Surrogate-model predictions

Within ML-r²SCAN+rVV10, a TiAl(101) (P4/mmm)/B6O(01-12) (R-3m) junction (remark: this method failed a lab check: work of separation) is found to have a work of separation of 3.81 J/m². Within ML-r²SCAN+rVV10, a FeAl3Si2(001) (Pbcn)/HfW2(100) (Fd-3m) junction is found to have a work of separation of 4.75 J/m².